These notes report only estimates from a machine-learned model of what the named methods would give, not calculations or measurements. Some random noise has been added.

Q: What is the ML-HSE06 complex binding energy (neutral defects, energy released on pairing) for a zinc–antimony defect pair (Zn_i–Sb_O) in ZnO (zinc oxide)? A: 1.8 eV.
For a Li-on-Sn substitution neighboring a Ga-on-Sn substitution in rutile SnO2, the ML-HSE06 binding energy (positive if they attract) (between neutral defects) is -0.2 eV.
For the binding energy (separated minus paired, all defects neutral) of a defect pair in 1L MoTe2 with nickel at a site normally held by Te next to a single hydrogen atom replacing Mo, ML-HSE06 yields about 2.5 eV.
For Co on Cu's site next to Sr on Cu's site in Cu2O (Pn-3m), the Eb for neutral defects (positive means attraction) expected from ML-HSE06 is 0.83 eV.
For the pairwise binding energy for the nearest-neighbour configuration of substitutional silicon on the Mo site and an empty Mo lattice site in 1L MoS2 (remark: all defects neutral), the ML-HSE06 value is 1.30 eV.
The ML-HSE06 result for the binding energy (positive if they attract) (between neutral defects) of the Bi<sub>W</sub>–Ge<sub>W</sub> complex in 2H-WSe<sub>2</sub> (P6<sub>3</sub>/mmc, hexagonal) is 0.4 eV.
